Machine-learning estimates, not calculations

compound  functional  separation work [J m⁻²]
cubic YIr₂ (111) on an orthorhombic ScSi (010) substrate  ML-r2SCAN+rVV10  3
cubic C (110) on a cubic TbNiSb (110) substrate  ML-r2SCAN+rVV10  3.1